Approximate values from a learned model for materials that may not exist (not first-principles results):

Compound; Space group; Functional; Smallest principal value of unscreened ħω_p [eV]
ScCu8Ga4; I4/mmm; ML-r2SCAN; 4.9
Au2IrSnZn3La3; P4/mmm; ML-r2SCAN; 2.8